Estimates, from a fitted model

For each compound: ML-estimated band-gap energy [electronvolts]; ML-estimated temperature of fusion [K]; ML-estimated bulk modulus [GPa]; ML-estimated ion-clamped dielectric constant; ML-estimated nanoindentation hardness [HV]
Sn4Ag6Ga4Zn3S19: 2.14 1164 48.5 5.9 290
W2InKO6: 1.13 1631 146 5.4 1000
Pb3MgNb2O8.55Se0.45: 3.13 1366 90 5.9 490
SmBr0.03Cl0.97O: 4.82 1753 83 4.06 290
Na0.15Li2.85N: 2.24 1020 46.5 4.57 410
Ba2.4K0.6Ho2P4S16: 3.28 1212 32.1 4.88 240
Ge0.61Te0.2Pb0.8Se0.39: 0.51 778 37.9 18.9 120
B3Te: 2.11 1860 76 7.4 1200
MgSr2As2: 1.57 1536 42.4 7.1 400
CrGa3S4: 1.72 1349 44.8 6.8 290
Ce3H4Ag3S2Te6: 1.25 1044 35.2 7.9 180
Rb2Pt2.8Pd0.2S4: 1.75 1153 25.7 6.0 180
In0.23Ga0.77Sb0.866As0.134: 0.53 929 57 14.3 390
SnHfS6: 1.93 1221 35.5 6.7 260
RbCa0.99Yb0.01F1.5Br1.5: 7.31 1146 31.8 2.48 69
CsSnCl0.9Br2.1 (space group Pm-3m): 2.12 702 19.8 5.3 57
Zn0.125Hg0.375In2.25Ag0.25Te4: 0.72 986 29.1 9.4 140
Mn3Ge2Te5.4S0.6: 0.98 966 29.4 11.7 170
Eu0.6Fe0.4S: 1.04 1594 53 7.6 230
Al2ZnTe2S2: 2.95 1416 45.5 6.0 300
Ga4As3O4: 1.62 1280 64 7.3 627
Zn0.74Cu0.26Ti2O5: 2.53 1748 168 4.65 900
Cd0.73Zn0.27O: 2.56 1567 145 4.90 400
BiK4PS6: 2.13 975 20.2 4.37 110
KSm2CuSe4 (space group Cmcm): 1.57 1428 47.0 6.4 220
Si2TeH6: 3.99 367 8.3 3.76 140
RbTeI3: 1.40 648 12.2 6.1 63
CdLi2As4O12: 4.56 1123 72 3.04 450
Al4ZnP4S: 2.40 2097 82 7.0 652
AlTe6Tl9 (space group I4/mcm): 0.60 812 22.6 14.6 100
Mo4O11Sr3: 0.68 1820 157 7.1 900
Sn2Sr2As3P: 0.89 1167 46.6 10.2 340